# Neural-network predictions for possibly hypothetical materials

compound, symmetry, functional, shear modulus G [GPa]
Zr5Rh4Pd, "P4/mmm, no. 123", ML-r²SCAN, 31.2
ZnCd4Ni3Te6S2, "C2, no. 5", ML-r2SCAN+rVV10, 16.4
Cr2PtC, "R-3m, no. 166", ML-r²SCAN, 111
CaIrCuSi2, "I-4m2, no. 119", ML-r²SCAN, 59
BaSrSnPbO8, "C2/c, no. 15", ML-r2SCAN+U, 32.1
HfY2K, "R-3m, no. 166", ML-r²SCAN, 12.8
TaAu2Sn, "Fm-3m, no. 225", ML-r²SCAN, 16.7
K2Na3Ag3Te2S2, "Cc, no. 9", ML-r2SCAN+rVV10, 12.6